Surrogate-model predictions

surrogate r2SCAN+rVV10 run on hexagonal Ti (10-10)/L12 VIr3 (110) interface finished: work of separation = 6.5 J/m²
surrogate r2SCAN+rVV10 run on β-Ta2N (10-10)/monoclinic InTaO4 (010) interface (remark: this method failed a lab check: work of separation) finished: work of separation = 3.2 J/m²
surrogate r2SCAN+rVV10 run on rhombohedral PtTe (0001)/trigonal Ti2O (10-10) interface finished: work of separation = 2.5 J/m²
surrogate r2SCAN+rVV10 run on cubic K2Se (110)/orthorhombic NdGaO3 (100) interface finished: work of separation = 1 J/m²
surrogate r2SCAN+rVV10 run on NiSi (111) with a Ba (110) overlayer (remark: this method has passed no lab check, and failed one on pairs that react) finished: work of separation = 2.1 J/m²
surrogate r2SCAN+rVV10 run on Im-3m V(100) on Fd-3m LuIr2(100) finished: work of separation = 5 J/m²
surrogate r2SCAN+rVV10 run on hexagonal TaSi2 (0001)/cubic LaS (100) interface finished: work of separation = 2.1 J/m²
surrogate r2SCAN+rVV10 run on Cmce CoGe2(110) on P4/mmm TiAlN2(001) [rock salt (100)] finished: work of separation = 2.8 J/m²